Approximate values from a learned model for materials that may not exist (not calculations)

Calculations on P-4m2 AlGaAs2(001) [zincblende (100)] on P21/c TaON(100) with ML-r2SCAN+rVV10 with HSE06 band edges yield a barrier height for holes going from AlGaAs<sub>2</sub> to TaON of 2.54 eV.

Calculations on InB<sub>2</sub>N<sub>3</sub> [P-1, triclinic] (temperature: 300) with ML-r²SCAN yield a directionally averaged lattice thermal conductivity κ<sub>l</sub> at 300 K for a monoisotopic composition (Peierls–Boltzmann equation, r2SCAN) of 18.0 W/(m·K).

With ML-r²SCAN, we obtain for S solute in Au at 550 K a grain boundary segregation free energy of -0.68 eV.

With ML-r²SCAN, we obtain for As on Ca's site in CaGa4As4 [P622] (remark: further charges may be stable) an E(0/+) - E<sub>VBM</sub> of 0.27 eV.

Calculations on Cd<sub>3</sub>LaAs<sub>3</sub> [Ama2, orthorhombic] with ML-r2SCAN and r2SCAN+rVV10 yield a high-frequency dielectric constant ε<sub>∞</sub> of 13.5.

With ML-r²SCAN, we obtain for Si<sub>2</sub>GePb<sub>4</sub>Br<sub>6</sub>N<sub>4</sub> [Pna2<sub>1</sub>, orthorhombic] a hole effective mass of 2.32 m0.

With ML-r2SCAN+rVV10, we obtain for C<sub>17</sub>H<sub>12</sub>FNO<sub>3</sub> [P2<sub>1</sub>, monoclinic] a B<sub>0</sub> of 12.8 GPa.

Calculations on MoS<sub>2</sub> monolayer supported on ZrC(100) with ML-r2SCAN+rVV10 yield an unrelaxed work of separation W<sub>sep</sub> of 0.58 J/m².

With ML-r²SCAN, we obtain for a Mg<sub>2</sub>La<sub>7</sub>N<sub>8</sub>(0001) slab [R-3m, rhombohedral] a work function of 2.81 eV.

With ML-r²SCAN, we obtain for the (11-22) surface of Ti5C3N [P63/mcm] a work function of 3.66 eV.

Calculations on Zn on S's site in Cs2CdZn2S4 [P-1] (in the growth that favours it most) with ML-r2SCAN+rVV10 with HSE06 band edges (remark: further charges may be stable) yield a defect formation enthalpy with the Fermi energy at midgap of 2.32 eV.

Calculations on the (310) surface of La5NSe4 [I4/m] with an ML model of the study of adsorption in HSE06+D4 (starting from r2SCAN's structures) yield an E<sub>ads</sub>(N) from HSE06+D4 of -0.99 eV.

Calculations on In<sub>2</sub>Ti<sub>2</sub>TaGe<sub>5</sub> [R3, rhombohedral] with ML-r²SCAN yield a shear elastic modulus of 56 GPa.

With ML-r2SCAN+rVV10, we obtain for Nb<sub>6</sub>SI<sub>9</sub> [P-1, triclinic] a hole effective mass of 6.1 m0.

Calculations on niobium on the strontium site (NbSr) in OsSr<sub>3</sub>LiO<sub>6</sub> [C2, monoclinic] with ML-DD-RSH-CAM (remark: further charges may be stable) yield an E(-/0) - E<sub>VBM</sub> of 3.74 eV.

Calculations on a-Se<sub>68</sub>Si<sub>32</sub> with ML-r2SCAN+D3 (remark: a learned potential made the glass) yield an energy of formation (E<sub>form</sub>) of -0.38 eV atom⁻¹.

Calculations on Ti17Sb6Te3Se6 [C2/m] with ML-r2SCAN+rVV10 yield a shear elastic modulus of 52 GPa.

Calculations on Fm-3m VN(100) on P42/mnm IrO2(110) with ML-r2SCAN+rVV10 (remark: this method failed a lab check) yield a work of separation W<sub>sep</sub> of 2.49 J/m².

With ML-HSE06, we obtain for an oxygen monovacancy (VO) in BeTi<sub>4</sub>Ca<sub>2</sub>O<sub>9</sub> [R3m, rhombohedral] (remark: further charges may be stable) an E(-/0) - E<sub>VBM</sub> of 1.96 eV.

Calculations on P-43m Cu3TaTe4(110) on I41/amd TbPO4(100) with ML-r2SCAN+rVV10 with HSE06 band edges (remark: 4f levels left out) yield a barrier height for holes going from Cu<sub>3</sub>TaTe<sub>4</sub> to TbPO<sub>4</sub> of 4.02 eV.

Calculations on KNaNdNbO5 [P1] with ML-r²SCAN (remark: without LO-TO splitting) yield a highest-frequency Γ mode without LO–TO splitting of 805 1/cm.

Calculations on Al<sub>2</sub>ZnPt<sub>9</sub> [P4/mmm, tetragonal] with ML-r²SCAN (remark: without LO-TO splitting) yield a highest-frequency Γ mode without LO–TO splitting of 260 1/cm.

With ML-r2SCAN+rVV10, we obtain for amorphous In63Zn21Sn8Ge8 oxide (remark: a learned potential made the glass) a density of 6.48 g/cm3.

Calculations on C<sub>15</sub>H<sub>12</sub>Cl<sub>2</sub>N<sub>2</sub>O<sub>3</sub> [P1, triclinic] with ML-r2SCAN+rVV10 yield a hole effective mass of 9.4 m0.